Values estimated by a neural network for materials that may not exist (not simulated directly).

[ML-r²SCAN] melt-quenched amorphous Si0.63Zr0.37O2 (remark: a learned potential made the glass): energy of formation (E_form) = -3.10 eV per atom
[ML-r2SCAN+D3] amorphous Ge12Se67Te21 (remark: a learned potential made the glass): energy of formation (E_form) = 0.00 eV per atom
[ML-r²SCAN] melt-quenched amorphous Al2O3-MgO-SiO2 (35.2 mol% MgO and 23.9 mol% SiO2, balance Al2O3) (remark: a learned potential made the glass): energy of formation (E_form) = -3.03 eV per atom
[ML-r2SCAN+D3] melt-quenched amorphous Ge54Se44Te2 (remark: a learned potential made the glass): energy of formation (E_form) = -0.09 eV per atom